To the reader: each result here is what a machine-learned model estimates the named functional would give, not a calculation or measurement. Some random noise has been added.

Using surrogate r2SCAN, we find that the solute segregation energy (energy with the dopant at its preferred interface site less that with it in the semiconductor) for the Rh2Ge/SiGe(001) interface with an extra Cl atom between lattice sites (remark: an idealized interface) is -2.2 eV.
The surrogate r2SCAN prediction for the segregation energy (energy change on moving the dopant from inside the semiconductor to its most stable interface site) of substitutional Mg on the Ge site sitting between the amorphous SiO2 film and the Ge(001) surface (remark: an idealized interface; a learned potential made the glass) is -3.0 eV.
Our surrogate r2SCAN estimate of the interfacial segregation energy (energy at the preferred interface site, taking the semiconductor interior as zero) for a single Ge atom replacing Si sitting between the IrSn film and the Si(001) surface (remark: an idealized interface) is about 0.0 eV.
Checked the surrogate r2SCAN interface segregation energy for substitutional Zn at the plane of contact between Rh2Si and Si(111) (remark: an idealized interface) and got -2.5 eV.
With surrogate r2SCAN, the best-site segregation energy for an interface between Lu3Si5 and Ge(111) containing interstitial B (remark: an idealized interface) is -3.66 eV.
Within surrogate r2SCAN, the segregation energy (final minus initial energy as the dopant leaves the semiconductor interior for the best interface site) for an extra Pd atom between lattice sites at the interface of Si(001) with an overlayer of Mo3Ge (remark: an idealized interface) comes to about -1.9 eV.
The surrogate r2SCAN functional places the best-site segregation energy (interface minus semiconductor interior) for an interface between Pd2Ge and SiGe(001) containing an interstitial Pt atom (remark: an idealized interface) at about -1.97 eV.
As for B occupying one Ge site in the interfacial region of Ga (α-gallium)/Ge(001) (remark: an idealized interface), the minimum segregation energy (interface minus semiconductor interior, at the most favourable site) with surrogate r2SCAN comes out at -0.5 eV.
According to surrogate r2SCAN, the segregation energy per atom (most stable interface position minus a position inside the semiconductor) for the Ta_i defect where Y3Si5 meets Ge(001) (remark: an idealized interface) equals -3.52 eV.
Q: What is the surrogate r2SCAN bulk-to-interface transfer energy (dopant energy at the best interface site minus that in the semiconductor) for the Se-on-Si substitution at the amorphous Lu0.8Ti0.2O1.6/Si(001) interface (remark: an idealized interface; a learned potential made the glass)? A: about -1.24 eV.
Entry for the F_i defect at the plane of contact between Pd and Si(111) (remark: an idealized interface): surrogate r2SCAN segregation energy (dopant energy at the best interface site minus that inside the semiconductor) = about -1.2 eV.
Modelling one W atom in an interstitial position at the interface that Si(110) forms with Pd2Ga (remark: an idealized interface) with surrogate r2SCAN, one finds that the segregation energy (negative when the best interface site is more stable than a site inside the semiconductor) is about -2.75 eV.
We report the surrogate r2SCAN interface segregation energy (lowest-energy interface site minus semiconductor bulk site) for amorphous ErLaO3 on Si(001) with Ge on the Si sublattice at the interface (remark: an idealized interface; a learned potential made the glass) as about -0.1 eV.
System: substitutional C on the Si site at the TiB (relaxed from COD 9008946)/Si(110) interface (remark: an idealized interface); functional: surrogate r2SCAN; interface segregation energy: about -1.1 eV.
Result for one Cl atom in an interstitial position at the Si(001) face beneath a layer of amorphous HfSiO4 (remark: an idealized interface; a learned potential made the glass), surrogate r2SCAN level, segregation energy per dopant atom: -4.4 eV.
For one Cu atom in an interstitial position at the plane of contact between RhGe and Si(001) (remark: an idealized interface), surrogate r2SCAN gives the interfacial segregation energy as -1.3 eV.
Applied to an interface between amorphous Y0.6B0.4O1.5 and Si(001) containing an interstitial Sc atom (remark: an idealized interface; a learned potential made the glass), surrogate r2SCAN gives the interfacial segregation energy (energy at the preferred interface site, taking the semiconductor interior as zero) as -2.32 eV.
Surrogate r2SCAN puts the segregation energy (negative when the best interface site is more stable than a site inside the semiconductor) for the Al-on-Si substitution sitting between the TiGa3 (relaxed from COD 1533859) film and the Si(001) surface (remark: an idealized interface) at -1.1 eV.
